Learned estimates of DFT results (not simulated directly)

Q: What does ML-RPBE give for the (010) surface of LiNd2OsO6 (P21/c)?
A: The RPBE-calculated hydrogen adsorption energy ΔE_H* is -0.78 eV.

Q: What does an ML model of the study of adsorption in HSE06+D4 (starting from r²SCAN's structures) give for the (001) surface plane of RbAgO (rubidium silver oxide) (I4/mmm, No. 139)?
A: The ΔE_ads(CO) at the HSE06-D4 level is -0.87 eV.

Task: estimate the ML-RPBE result for the (010) surface plane of MgTi3In2Ga3Ir (P2_1/m, No. 11).
Answer: ΔE_OOH* (RPBE) 2.32 eV

Q: What does ML-RPBE give for the (112) surface of ZnNi3Pt4WAu (P4/mmm)?
A: The RPBE-calculated hydrogen adsorption energy ΔE_H* is -0.47 eV.

Q: What does ML-BEEF-vdW, on RPBE's structures give for the (10-10) surface plane of Zr5P4 (zirconium phosphide) (P6_3/mcm, No. 193)?
A: The E_ads of HCOO (BEEF-vdW) is -3.28 eV.

Q: What does ML-r2SCAN meta-GGA give for the (0001) surface plane of Re2BeB3 (rhenium beryllium boride) (P3m1, No. 156)?
A: The energy of oxygen adsorption with the regularized-restored SCAN (r²SCAN) functional is -1.04 eV.

Task: estimate the ML model of the study of adsorption in HSE06+D4 (starting from r²SCAN's structures) result for the (0001) surface plane of Y-Pb-Sn-Cu compound Y2PbSnCu2 (R-3, No. 148).
Answer: ΔE_ads(OH) at the HSE06-D4 level -2.22 eV

Q: What does ML-RPBE give for the (0001) surface plane of Ta-Sc-Ga compound TaScGa3 (P6_3/mmc, No. 194)?
A: The RPBE-calculated oxygen adsorption energy ΔE_O* is -1.78 eV.

Q: What does ML-r2SCAN meta-GGA give for the (0001) surface of Mg4IrPdIn2 (P-6m2)?
A: The E_ads of CH3 (r2SCAN) is 0.49 eV.

Task: estimate the ML-RPBE result for the (021) surface plane of Sc-Pt-Zn compound Sc2PtZn2 (Cmmm, No. 65).
Answer: RPBE-calculated carbon adsorption energy ΔE_C* 2.02 eV

Task: estimate the ML-r2SCAN meta-GGA result for the (001) surface plane of TiGeIn (P4/nmm, No. 129).
Answer: energy of chlorine adsorption with the regularized-restored SCAN (r²SCAN) functional -0.95 eV

Q: What does ML-r2SCAN meta-GGA give for the (001) surface of ZnLi2Co3 (P4/mmm)?
A: The E_ads of OH (r2SCAN) is -1.56 eV.

Q: What does an ML model of the study of adsorption in HSE06+D4 (starting from r²SCAN's structures) give for the (01-11) surface plane of InRh2Te3 (indium rhodium telluride) (P-3m1, No. 164)?
A: The ΔE_ads(CO) at the HSE06-D4 level is -1.48 eV.

Task: estimate the ML-RPBE result for the (010) surface of DyBi2Ir3 (Cmmm).
Answer: RPBE-calculated chlorine adsorption energy ΔE_Cl* -0.75 eV

Task: estimate the ML model of the study of adsorption in HSE06+D4 (starting from r²SCAN's structures) result for the (131) surface plane of Ca-Y-Pt compound Ca5YPt6 (Cmmm, No. 65).
Answer: ΔE_ads(CO) at the HSE06-D4 level -1.68 eV

Task: estimate the ML model of the study of adsorption in HSE06 (starting from r²SCAN's structures) result for the (100) surface plane of CaYb2O4 (calcium ytterbium oxide) (Pnma, No. 62).
Answer: HSE06 adsorption energy of F -0.07 eV

Q: What does ML-r2SCAN meta-GGA give for the (111) surface of Y3In3Ti (Fd-3m)?
A: The energy of hydrogen adsorption with the regularized-restored SCAN (r²SCAN) functional is -1.18 eV.

Q: What does ML-BEEF-vdW, on RPBE's structures give for the (2-1-11) surface plane of WAlGe (tungsten aluminum germanide) (P3_212, No. 153)?
A: The H adsorption energy (BEEF-vdW) is -0.43 eV.

Task: estimate the ML-r2SCAN meta-GGA result for the (100) surface of Y2TlZn2Cu2Ag4 (C2/m).
Answer: energy of hydrogen adsorption with the regularized-restored SCAN (r²SCAN) functional -0.40 eV

Q: What does an ML model of the study of adsorption in HSE06+D4 (starting from r²SCAN's structures) give for the (01-11) surface plane of Sc2O3 (scandium sesquioxide) (P3_121, No. 152)?
A: The ΔE_ads(NH3) at the HSE06-D4 level is -1.32 eV.

Task: estimate the ML-r2SCAN meta-GGA result for the (0001) surface plane of V2AsN (P6_3/mmc, No. 194).
Answer: energy of oxygen adsorption with the regularized-restored SCAN (r²SCAN) functional -1.61 eV

Q: What does an ML model of the study of adsorption in HSE06 (starting from r²SCAN's structures) give for the (0001) surface plane of Na2CuAuTe2 (sodium copper gold telluride) (P-6m2, No. 187)?
A: The HSE06 adsorption energy of S is 0.38 eV.

Task: estimate the ML-RPBE result for the (100) surface plane of LiY16Si31 (lithium yttrium silicide) (Fmm2, No. 42).
Answer: RPBE-calculated nitrogen adsorption energy ΔE_N* -0.89 eV

Task: estimate the ML model of the study of adsorption in HSE06+D4 (starting from r²SCAN's structures) result for the (210) surface plane of Co-Ga compound CoGa7 (Fm-3m, No. 225).
Answer: ΔE_ads(OH) at the HSE06-D4 level -0.28 eV